| formula | space group | functional | hole effective mass [m₀] |
|---|---|---|---|
| Ba2 O10 S1 V2 | Pbca, no. 61 | ML-r²SCAN | 9.9 |
| Ba1 Li2 S1 Se3 Si1 | P1, no. 1 | ML-r²SCAN+rVV10 | 0.92 |
| thallium hexafluoroaluminate | Immm, no. 71 | ML-r²SCAN | 1.90 |
| GdLuO2(O2) | Cm | ML-r²SCAN | 2.37 |
| Ag2 Hg1 Se1 Si1 Te3 | Cm, no. 8 | ML-r²SCAN+rVV10 | 0.53 |
| Li31MnPO7Cl16 | P4mm | ML-r²SCAN | 18.0 |
| K4 O12 Pb1 U3 | C2/c, no. 15 | ML-r²SCAN | 3.03 |
| Dy2 Na1 O4 Rb1 | R3̄m, no. 166 | ML-r²SCAN | 2.94 |